ML estimates for known or invented materials (not simulated directly).

Calculations on Tl2IrF6 (space group P321, #150) with ML-r²SCAN yield a constant-volume specific heat capacity at 298 K of 0.277 J/(g K).
Calculations on MgZnSiO4 (space group P4_122, #91) with ML-r²SCAN yield a constant-volume specific heat capacity at 298 K of 0.651 J/(g K).
With ML-r²SCAN, we obtain for BaAl2O4 (space group R-3m) a constant-volume specific heat capacity at 298 K of 0.492 J/(g K).
With ML-r²SCAN, we obtain for MnP (space group I4_1/amd, #141) a constant-volume specific heat capacity at 298 K of 0.508 J/(g K).
With ML-r2SCAN+rVV10, we obtain for ZnAl2TeSe3 (space group P1) a constant-volume specific heat capacity at 298 K of 0.331 J/(g K).
With ML-r²SCAN, we obtain for K2SrV4O12 (space group R-3c, #167) a constant-volume specific heat capacity at 298 K of 0.637 J/(g K).
Calculations on Ba2B2O5 (space group P2_1/c, #14) with ML-r²SCAN yield a constant-volume specific heat capacity at 298 K of 0.403 J/(g K).
Calculations on La3NiAl3Pd2 (space group P-62m, #189) with ML-r²SCAN yield a constant-volume specific heat capacity at 298 K of 0.280 J/(g K).